Approximate values from a learned model for materials that may not exist.

ML-r2SCAN run on potassium hexafluorosilicate (K₂SiF₆) (space group P321), at 300 K finished: kL (no isotope scattering) = 1.11 W/m-K
ML-r2SCAN run on Ba2GaAlTe5 (space group Cmc21), (110) surface, from the bulk band edges finished: IP = 5.04 eV
ML-r2SCAN+rVV10 run on melt-quenched amorphous Sn₂₃Ge₅₅Si₅Te₁₇ (at.%) (remark: a learned potential made the glass) finished: energy of formation from the elements = 0.11 eV/atom
ML-r2SCAN+rVV10 run on melt-quenched amorphous (La₂O₃)₀.₂₀₇(P₂O₅)₀.₁₇₂(TiO₂)₀.₃₁₇(SiO₂)₀.₃₀₃ (remark: a learned potential made the glass) finished: density = 4.07 g/cm3
ML-HSE06 with spin–orbit coupling run on Ga₀.₅In₀.₅P/GaAs₀.₃₇₅P₀.₃₁₂₅Sb₀.₃₁₂₅ heterojunction on a (001) GaAs substrate (remark: this method failed a lab check) finished: valence-band offset (In₀.₅Ga₀.₅P minus GaAs₀.₃₇₅P₀.₃₁₂₅Sb₀.₃₁₂₅) = -0.80 eV
ML-r2SCAN run on copper (Cu), single tin impurity atom finished: ΔH_sol (elemental solute reference) = 0.53 eV
ML-r2SCAN run on In₁₅Re₂Ag₄B₅W₆ (space group Cm) finished: rigidity modulus = 45.7 GPa
ML-r2SCAN run on amorphous Zn53Ta25Ca12N10 oxide (remark: a learned potential made the glass) finished: total dielectric constant (electronic + ionic) = 15.6
ML-r2SCAN run on lithium hexafluorotantalate (LiTaF₆) (space group R3̄) finished: estimated band gap Eg = 7.08 eV
ML-r2SCAN+rVV10 run on Pnma IrSi(101) on Pm-3m YbIn(110) (remark: this method failed a lab check) finished: work of interfacial separation = 2.77 J/m2
ML-r2SCAN+rVV10 run on melt-quenched amorphous (ZrO₂)₀.₄₂₂(ZnO)₀.₂₄₄(In₂O₃)₀.₁₁₁(SnO₂)₀.₂₂₂ (remark: a learned potential made the glass) finished: energy of formation from the elements = -2.52 eV/atom
ML-r2SCAN+rVV10 run on Hf(0001)/Ta₂B(101) interface (remark: this method failed a lab check) finished: work of separation (WoS) = 4.46 J/m2
ML-r2SCAN run on NaCa₃OsO₆ (space group R3̄c), neutral V_{Na}, Na-rich finished: energy of formation = 2.86 eV
ML-r2SCAN with HSE06 band edges run on CaGa₂Te₄ (space group Fddd), Si_{Ga}, in the growth that favours it most (remark: further charges may be stable) finished: formation energy for EF in the middle of the band gap = 0.49 eV
ML-HSE06 run on Sr2OTe (space group P4/nmm), Li on Sr's site (remark: further charges may be stable) finished: acceptor level (0/−1) above Ev = 0.36 eV
ML-r2SCAN+rVV10 run on C7H8CuN4S2 (space group P-1) finished: average electron effective mass = 21.0 m₀